At the ML-r2SCAN+rVV10 level, orthorhombic CsKPdI4 [Pmmm] shows a hole effective mass m_p* of 1.73 mₑ. At the ML-hybrid DFT (HSE06) level, SrLaSbSe4 [Pnma] shows an estimated band gap of 1.69 eV. According to ML-DFT (r2SCAN), Ni with K in solid solution (850 K) has a ΔG_seg at grain boundaries of -1.97 eV. At the ML-r2SCAN+rVV10 level, rhombohedral Ag2CdSnBr6 [R3] (remark: without LO-TO splitting) shows an ω_max(Γ) of 172 1/cm.